Approximate values from a learned model for materials that may not exist (not simulated directly)

crystal  symmetry  case  theory  remark  donor level (+/0) above Ev [eV]
Sc2TeSe2  R-3m  selenium monovacancy (VSe)  ML-DD-RSH-CAM  further charges may be stable  1.2